# Machine-learning estimates for possibly hypothetical materials (not calculations)

At the ML-r²SCAN+U level, PtCrSbO6 (P21) shows a stiffness coefficient c13 of 162 GPa. At the ML-r²SCAN+rVV10 level, Ti2Se (Cmcm, #63) shows a stiffness coefficient c13 of 75 GPa. At the ML-r²SCAN+U level, Ni2InAsO6 (R3, #146) shows a stiffness coefficient c13 of 130 GPa. At the ML-r²SCAN level, TlCd2MnS4 (I-42m, #121) shows a stiffness coefficient c13 of 42 GPa. At the ML-r²SCAN level, LaOs2Ga2 (I4/mmm, #139) shows a stiffness coefficient c13 of 108 GPa. At the ML-r²SCAN level, RuRh4Pd2 (R-3m, #166) shows a stiffness coefficient c13 of 151 GPa. At the ML-r²SCAN level, AgBeSb (Pmmm, #47) shows a stiffness coefficient c13 of 50 GPa. According to ML-r²SCAN, La2Y2Mn2InB6 (Cmm2, #35) has a stiffness coefficient c13 of 40 GPa. At the ML-r²SCAN level, Ca3Al3CuNiPd (P4/mmm) shows a stiffness coefficient c13 of 44 GPa. According to ML-r²SCAN+rVV10, Ac4BiIn2Se (P2/m) has a stiffness coefficient c13 of 37 GPa. According to ML-r²SCAN+U, CrTeO4 (Cmmm, #65) has a stiffness coefficient c13 of 122 GPa. According to ML-r²SCAN, YPdIn2 (I4mm, #107) has a stiffness coefficient c13 of 67 GPa. According to ML-r²SCAN, Re2Ni3Ge10BRh (I4mm, #107) has a stiffness coefficient c13 of 102 GPa. At the ML-r²SCAN level, Ti3RhAl2 (P4/mmm, #123) shows a stiffness coefficient c13 of 111 GPa. According to ML-r²SCAN, Mg4Pt2GaSi (P-6m2, #187) has a stiffness coefficient c13 of 41 GPa. At the ML-r²SCAN level, Y4Ga9SnGePt9 (P4mm, #99) shows a stiffness coefficient c13 of 123 GPa. At the ML-r²SCAN level, Ti6Pt5Ir (Immm, #71) shows a stiffness coefficient c13 of 150 GPa. According to ML-r²SCAN, ordered Mg0.5Hg0.5SO4 (C2/m, #12) has a stiffness coefficient c13 of 32 GPa. At the ML-r²SCAN level, LaPd2RuRh12 (R3m, #160) shows a stiffness coefficient c13 of 137 GPa. At the ML-r²SCAN level, Hf4MnNi4Ru2 (I4/m, #87) shows a stiffness coefficient c13 of 131 GPa. At the ML-r²SCAN level, Ca2CuGe2As (R3m, #160) shows a stiffness coefficient c13 of 30 GPa. According to ML-r²SCAN+U, Ti3AlCoTeO9 (Cmcm, #63) has a stiffness coefficient c13 of 106 GPa. At the ML-r²SCAN level, MgAg2Al2 (C2/m, #12) shows a stiffness coefficient c13 of 52 GPa. At the ML-r²SCAN level, La3NiAlSe7 (P4/m, #83) shows a stiffness coefficient c13 of 40 GPa.